Values estimated by a neural network for materials that may not exist.

formula; symmetry; method; electron-polaron mass m_pol [m_0]
ZrNH; I-4m2; ML-r2SCAN+rVV10 and r2SCAN; 0.47
Ti3O3N2; Cmc21; ML-r2SCAN; 2.47
Rb6TlGa3Ag2S10; R3m; ML-r2SCAN; 0.64
LiZn(SeO4)F; Pnma; ML-r2SCAN; 1.00
Cu4Si2SeS5; P1; ML-r2SCAN+rVV10 and r2SCAN; 0.286
Ca2ZnSnF8; P2/m; ML-r2SCAN; 3.25
Y2SiO5 (yttrium monosilicate); C2/c; ML-r2SCAN; 0.90
HgMn(SCN)4; I-4; ML-r2SCAN; 3.75
Ra3ZnTa2O9; P-3m1; ML-r2SCAN; 1.67
Mg2SnSiAs4; I-4; ML-r2SCAN; 0.176
K4BeAlSi4O12Cl; I-4; ML-r2SCAN; 1.01
Tl3BiO3; P21/m; ML-r2SCAN; 0.42